Q: What does ML-DD-r²SCANH with spin-orbit coupling give for BaY2Al2TiO9 (space group P-1)?
A: The lowest direct band-to-band transition energy minus band gap in DD-r2SCANH is 0.032 eV.